Learned estimates of DFT results for real and hypothetical materials (not first-principles results):

Zr2Cu2RuPt (R-3m) / ML-r²SCAN / interband ε2 (0.5 eV) 67
Tm2Ta2C3 (C2/m) / ML-r²SCAN / interband ε2 (0.5 eV) 35.6
Nb5In2C3 (R-3m) / ML-r²SCAN / interband ε2 (0.5 eV) 39.9
Zr3AlRu4 (R-3m) / ML-r²SCAN / interband ε2 (0.5 eV) 26.7
Y30Al3Ru4Rh6Au2 (Immm) / ML-r²SCAN / interband ε2 (0.5 eV) 63
LaY2Rh2 (Cmcm) / ML-r²SCAN / interband ε2 (0.5 eV) 59
Zr3V2Zn4Cu3Rh9 (P-62m) / ML-r²SCAN / interband ε2 (0.5 eV) 63
Cr3IrN (I4/mcm) / ML-r²SCAN / interband ε2 (0.5 eV) 67
Cu12SSi3 (Pbam) / ML-r²SCAN / interband ε2 (0.5 eV) 90
BaMgCuBi3Te4 (R3m) / ML-r2SCAN+rVV10 / interband ε2 (0.5 eV) 6.8
Ba2CuGa (P-3m1) / ML-r²SCAN / interband ε2 (0.5 eV) 46
GaZrIr4Sn2 (P4/mmm) / ML-r²SCAN / interband ε2 (0.5 eV) 27.0
MnGaAl14 (P4/mmm) / ML-r²SCAN / interband ε2 (0.5 eV) 219
Sr2MgGa3Dy4 (P-4m2) / ML-r²SCAN / interband ε2 (0.5 eV) 39.5
Y2Ru2In (P4/mbm) / ML-r²SCAN / interband ε2 (0.5 eV) 40.8
Zn2Ga12Pt3RhAu6 (P4/nmm) / ML-r²SCAN / interband ε2 (0.5 eV) 99
SnY2AgCr4 (R-3m) / ML-r²SCAN / interband ε2 (0.5 eV) 32.8
LaO12 (I4/mmm) / ML-r²SCAN / interband ε2 (0.5 eV) 6.1
Cu2Ga5Ge2 (C2/m) / ML-r²SCAN / interband ε2 (0.5 eV) 121
Hf4AlN2 (Cmcm) / ML-r²SCAN / interband ε2 (0.5 eV) 44.2
VHfAl2 (P4/mmm) / ML-r²SCAN / interband ε2 (0.5 eV) 47
NaZrAs2 (R-3m) / ML-r²SCAN / interband ε2 (0.5 eV) 11.2
FAu (Pm-3m) / ML-r²SCAN / interband ε2 (0.5 eV) 0.72
Ca3Y3Ni4B4N6 (P-6m2) / ML-r²SCAN / interband ε2 (0.5 eV) 15.9
ScZr2Bi (P4/mmm) / ML-r2SCAN+rVV10 / interband ε2 (0.5 eV) 58
Hf2Zr3Si4Ag4Au (Immm) / ML-r²SCAN / interband ε2 (0.5 eV) 47
Mg4Pd4Pt5 (I4/m) / ML-r²SCAN / interband ε2 (0.5 eV) 95
WRhPtCu (P4/mmm) / ML-r²SCAN / interband ε2 (0.5 eV) 56
Sc2PtAg3 (P-6) / ML-r²SCAN / interband ε2 (0.5 eV) 76
Ge3Ir (Fm-3m) / ML-r²SCAN / interband ε2 (0.5 eV) 56
ZrNi2Rh8 (C2/m) / ML-r²SCAN / interband ε2 (0.5 eV) 192
Ca7Al14Ag14Rh (C222_1) / ML-r²SCAN / interband ε2 (0.5 eV) 105